Estimates, from a fitted model

For each compound: ML-estimated volume per atom [Å³/atom]; ML-estimated incompressibility [gigapascals]; ML-estimated heat conductivity [W/(m K)]
Yb$_2$Ge$_2$Bi$_4$O$_{13}$ = 14.23, 96, 2.01
BaP$_2$SnO$_7$ = 14.80, 42.7, 1.47
Sr$_2$CeBiO$_6$ = 15.43, 114, 1.90
Sc$_5$Co$_2$B$_6$ = 11.80, 161, 13.3
CuMgS$_2$O$_8$ = 11.37, 60, 3.35
NaSrPO$_4$ = 12.79, 72, 2.03
MgW$_2$O$_7$ = 16.09, 37.7, 3.74
NdGd$_2$BrO$_4$ = 17.39, 91, 2.17
Cu$_2$W$_3$H$_8$Si$_6$N$_6$O$_{10}$ = 11.80, 64, 4.22
Sr$_6$Nb$_{0.07}$V$_{3.93}$S$_{11}$O$_5$ = 21.3, 41.5, 1.03
Ba4Pb2FeO9 (P321) = 16.55, 95, 1.35
YSiRh$_3$ = 15.67, 172, 16.3
CdHo$_2$Te$_4$ = 33.5, 45.2, 1.24
NiP4Ag26C4Fe4O16 = 14.38, 88, 0.96
Ag$_2$Pb$_2$F$_2$O$_7$ = 13.77, 59, 1.97
Ba$_3$ZnSi$_2$O$_8$ = 14.73, 94, 1.93
H$_6$P$_6$SINO$_3$ = 16.24, 14.9, 1.42
Na2HPO3 = 12.27, 38.1, 2.08
C$_{9.7}$Sr$_{0.3}$H$_6$F$_3$S$_3$NO = 12.49, 11.5, 1.84
Co3H28S4O30 = 9.04, 31.2, 1.69
Sc2BBr2 = 20.6, 46.7, 9.2
Y$_4$Mo$_2$O$_{11}$ = 12.83, 136, 3.50
AgAu$_2$F$_{12}$ = 13.97, 22.1, 1.59
Ti$_3$Mn$_3$PbO$_{12}$ = 10.94, 165, 2.02
Gd$_7$VSe$_8$O$_4$ = 21.1, 82, 1.18
EuH$_4$C$_6$Cl$_2$O$_7$ = 13.18, 19.8, 2.34
V$_3$GaC = 12.36, 175, 11.5
KGaMo2S6 = 22.5, 30.6, 2.34
KNdHgO3 = 17.76, 66, 1.87
TiIn$_2$ = 20.5, 82, 18.2
Sr$_3$NiSb$_2$O$_9$ = 12.72, 140, 2.70
tetragonal CsScTi$_2$O$_6$ (#142) = 13.99, 105, 1.86